# Machine-learning estimates for materials that may not exist (not simulated directly)

When TaW4Ni5 (P4/mmm) is calculated with ML-r²SCAN, the net magnetic moment is 0.000 μB/atom.
When Sc6RhCr2 (C2/m, #12) is calculated with ML-r²SCAN, the net magnetic moment is 0.001 μB/atom.